1. monoclinic La<sub>2</sub>Zr<sub>2</sub>In<sub>4</sub>AgPt<sub>9</sub> (space group Cm, #8): ML-r2SCAN plasma frequency ω<sub>p</sub> 3.23 eV
2. Rh(001) coating on LaGaO<sub>3</sub>(010) (orthorhombic perovskite type): ML-r2SCAN+rVV10 with HSE06 band edges φ<sub>Bn</sub> 3.01 eV
3. monoclinic Mg<sub>3</sub>Pt<sub>2</sub>Ag<sub>2</sub>Ge<sub>4</sub> (space group C2/m, #12): ML-r2SCAN estimated energy gap 0.00 eV
4. La2NiPtO6 (space group P21/c), at 300 K: ML-r2SCAN+U phonon thermal conductivity of the isotopically pure crystal 4.7 W/mK
5. KNaF2 (space group C2): ML-r2SCAN+rVV10 effective hole mass 8.8 m₀
6. In<sub>0.9375</sub>Ga<sub>0.0625</sub>As<sub>0.125</sub>P<sub>0.875</sub>/In<sub>0.6875</sub>Al<sub>0.3125</sub>As<sub>0.5625</sub>Sb<sub>0.4375</sub> heterojunction, (001) orientation, at the in-plane lattice constant of InP: ML-HSE06+SOC (remark: this method failed a lab check) valence band offset of In<sub>0.9375</sub>Ga<sub>0.0625</sub>As<sub>0.125</sub>P<sub>0.875</sub> with respect to In<sub>0.6875</sub>Al<sub>0.3125</sub>As<sub>0.5625</sub>Sb<sub>0.4375</sub> -0.82 eV
7. orthorhombic IrSbS (space group Pca2<sub>1</sub>, #29): ML-r2SCAN r2SCAN-calculated ε<sub>inf</sub> 14.4
8. hexagonal Ni<sub>2</sub>HgSn (space group P-6m2, #187): ML-PBEsol incompressibility 127 GPa
9. Na2Zn(NH2)4 (space group C2): ML-r2SCAN high-frequency dielectric constant ε<sub>∞</sub> 2.59
10. Ni on a Si(111) substrate: ML-r2SCAN with HSE06 band edges (remark: this method failed a lab check) φ<sub>Bn</sub> 0.57 eV
11. triclinic Co(CH<sub>2</sub>SO<sub>3</sub>)<sub>2</sub>·4H<sub>2</sub>O (space group P-1, #2): ML-r2SCAN+U+rVV10 electron effective mass 45 m₀
12. R-3m Sr<sub>3</sub>V<sub>2</sub>O<sub>8</sub>(01-12) with a Pnma SrCaGe(001) overlayer, fit 2: ML-r2SCAN+rVV10 with HSE06 band edges valence band offset of SrCaGe with respect to Sr<sub>3</sub>V<sub>2</sub>O<sub>8</sub> 4.68 eV
13. monoclinic Ba<sub>3</sub>Li<sub>6</sub>Pb<sub>3</sub>W<sub>2</sub>O<sub>24</sub> (space group C2/m, #12): ML-HSE06 estimated energy gap 3.11 eV
14. orthorhombic K<sub>2</sub>SiAs<sub>2</sub> (space group Ibam, #72): ML-HSE06, on the structure from r2SCAN+rVV10 high-frequency dielectric constant (HSE06) 5.55
15. orthorhombic NaBaSr<sub>4</sub>GeSe<sub>5</sub> (space group Amm2, #38), (001) slab, from the bulk band edges: ML-HSE06 VBM depth below vacuum 3.74 eV
16. β-Al<sub>1.25</sub>In<sub>0.5</sub>Ga<sub>0.25</sub>O<sub>3</sub>/β-Ga<sub>2</sub>O<sub>3</sub> heterojunction, (001) orientation, at the in-plane lattice constant of β-Al<sub>0.75</sub>Ga<sub>1.25</sub>O<sub>3</sub>: an ML model of a dielectric-dependent hybrid+SOC (remark: this method failed a lab check) conduction band offset of β-Ga<sub>2</sub>O<sub>3</sub> with respect to β-Al<sub>1.25</sub>In<sub>0.5</sub>Ga<sub>0.25</sub>O<sub>3</sub> -0.38 eV